{"compound": "DyLuIrAu intermetallic", "space_group": "F-43m", "method": "ML-r2SCAN", "plasma frequency [eV]": 5.86}
{"compound": "Li2AuBi", "space_group": "P2/m", "method": "ML-r²SCAN, from the Fermi surface", "mean plasma frequency [eV]": 5.49}
{"compound": "Sc2Ru2Si (scandium ruthenium silicide)", "space_group": "C2/c", "method": "ML-r2SCAN", "plasma frequency [eV]": 1.78}
{"compound": "Ac6SbSe5", "space_group": "C2/m", "method": "ML-r²SCAN+rVV10", "plasma frequency [eV]": 4.05}
{"compound": "La16Mn18Ge5Se8S9", "space_group": "R3m", "method": "ML-r²SCAN+rVV10", "plasma frequency [eV]": 1.29}
{"compound": "Y7Bi2SbIr3Ru", "space_group": "C2/m", "method": "ML-r2SCAN", "plasma frequency [eV]": 2.50}
{"compound": "Ti6Co5Rh intermetallic", "space_group": "Immm", "method": "ML-r2SCAN", "plasma frequency [eV]": 3.64}
{"compound": "Sr2IrP (strontium iridium phosphide)", "space_group": "P21/m", "method": "ML-r²SCAN, from the Fermi surface", "mean plasma frequency [eV]": 1.73}
{"compound": "Zr8Fe2Cu intermetallic", "space_group": "C2/m", "method": "ML-r2SCAN", "plasma frequency [eV]": 2.16}
{"compound": "Ce2CoSi3 (cerium cobalt silicide)", "space_group": "Pmmn", "method": "ML-r2SCAN", "plasma frequency [eV]": 1.53}
{"compound": "Pd13Cu3 intermetallic", "space_group": "Amm2", "method": "ML-r2SCAN", "plasma frequency [eV]": 4.88}
{"compound": "MgRh2Zn8 intermetallic", "space_group": "C2/m", "method": "ML-r2SCAN", "plasma frequency [eV]": 5.10}
{"compound": "Ta15Co3B25Ru2", "space_group": "Imm2", "method": "ML-r2SCAN", "plasma frequency [eV]": 2.84}
{"compound": "ordered Sc7Hf0.5Ti0.5", "space_group": "Amm2", "method": "ML-r2SCAN", "plasma frequency [eV]": 1.72}
{"compound": "La3PdO", "space_group": "Pnma", "method": "ML-r2SCAN", "plasma frequency [eV]": 2.19}
{"compound": "Ti4InAlN2 (titanium indium aluminum nitride)", "space_group": "P-6m2", "method": "ML-r2SCAN", "plasma frequency [eV]": 3.32}
{"compound": "Ta6WFe5 intermetallic", "space_group": "Cmmm", "method": "ML-r2SCAN", "plasma frequency [eV]": 3.68}
{"compound": "Ti8S3 (titanium sulfide)", "space_group": "C2/m", "method": "ML-r2SCAN", "plasma frequency [eV]": 1.85}
{"compound": "La2AgAu4Sn3 intermetallic", "space_group": "P-4m2", "method": "ML-r2SCAN", "plasma frequency [eV]": 4.20}
{"compound": "SrMn2Rh", "space_group": "Pmmn", "method": "ML-r2SCAN", "plasma frequency [eV]": 2.50}
{"compound": "ZrTa3Mn12VMo2", "space_group": "I4/mmm", "method": "ML-r2SCAN", "plasma frequency [eV]": 1.79}
{"compound": "SiPt2Ni", "space_group": "P63/mmc", "method": "ML-r2SCAN", "plasma energy in r2SCAN [eV]": 4.51}
{"compound": "Sr12Yb4Ir2PdRh", "space_group": "Cmc21", "method": "ML-r2SCAN", "plasma frequency [eV]": 1.45}
{"compound": "In6Ga5Co3Cu7Au3", "space_group": "Pmm2", "method": "ML-r2SCAN", "plasma frequency [eV]": 3.99}
{"compound": "Ca40Zn6Ni2Sn4Pt3", "space_group": "Im-3", "method": "ML-r2SCAN", "plasma frequency [eV]": 1.54}
{"compound": "MoPt9Cu2 intermetallic", "space_group": "P4/mmm", "method": "ML-r2SCAN", "plasma frequency [eV]": 4.07}
{"compound": "Y2Sc4GePt2", "space_group": "P-3", "method": "ML-r2SCAN", "plasma frequency [eV]": 1.70}
{"compound": "Ca2Cu6As3 (calcium copper arsenide)", "space_group": "I41md", "method": "ML-r2SCAN", "plasma frequency [eV]": 3.02}
{"compound": "Ba8RhPdAu2 intermetallic", "space_group": "P2/m", "method": "ML-r2SCAN", "plasma frequency [eV]": 1.87}
{"compound": "La2Rh4Ga3Si (lanthanum rhodium gallium silicide)", "space_group": "P-4m2", "method": "ML-r2SCAN", "plasma frequency [eV]": 3.73}
{"compound": "Re7Ni9 intermetallic", "space_group": "I4/mmm", "method": "ML-r2SCAN", "plasma frequency [eV]": 3.29}
{"compound": "Y2Fe9CoGe4B9", "space_group": "Pm", "method": "ML-r2SCAN", "plasma frequency [eV]": 1.64}